Machine-learning estimates, not calculations

| Crystal | Method | Remark | W_sep [J/m²] |
|---|---|---|---|
| ZrSi2 (001) [Cmcm]/Sr3As4 (010) [Fdd2] stack | ML-r2SCAN+rVV10 | this method failed a lab check: work of separation | 1.19 |
| Ra (110) [Im-3m]/PtSi (011) [Pnma] stack | ML-r2SCAN+rVV10 | - | 1.98 |
| Ni (111) [Fm-3m]/TaC (100) [Fm-3m] stack | ML-r2SCAN+rVV10 | - | 3.19 |
| I4/mmm WSi2(001) on R-3m BaGeF6(01-12) | ML-r2SCAN+rVV10 | this method failed a lab check: work of separation | 0.75 |
| CaCrO4 (100) [I41/amd]/HfO2 (111) [Fm-3m] stack | ML-r2SCAN+rVV10 | - | 0.92 |
| WC (11-20) [P-6m2]/Cu2CdSnS4 (103) [I-42m] stack | ML-r2SCAN+rVV10 | this method failed a lab check: work of separation | 2.54 |
| GdTaO4 (010) [P2/c]/Ag2BaSnSe4 (001) [I222] stack | ML-r2SCAN+rVV10 | - | 0.59 |
| MgPd (111) [Pm-3m]/Yb (100) [Fm-3m] stack | ML-r2SCAN+rVV10 | - | 2.75 |